compound; symmetry; method; shear modulus [GPa]
AsMn2O3(OH)3; Cm, #8; ML-r²SCAN+rVV10; 28.2
SiSc3Co4; P4/mmm, #123; ML-r²SCAN; 82
Ba3Sr2Sn4O13; P4/mmm, #123; ML-r²SCAN+rVV10; 93
Sc2FeSi; Fm-3m; ML-r²SCAN; 45.4
Ca12Hf6Zr5TiO36; P-3m1; ML-r²SCAN; 89
CoNi2Au; P2/m, #10; ML-r²SCAN; 64
NbTiHfS4; Cm; ML-r²SCAN; 60
OsSb2P2; P21/c, #14; ML-r²SCAN; 87
TlCuTe; P-6m2, #187; ML-r²SCAN+rVV10; 15.6
Lu6SeS5; P1, #1; ML-r²SCAN; 52
CoAlB; P-1, #2; ML-r²SCAN; 104
Ni3Pt3Sn2; Pmmm, #47; ML-r²SCAN; 85